{"formula": "CoV2O5", "sg": "C2/c", "xc": "ML-r2SCAN and HSE06", "electronic permittivity": 5.91}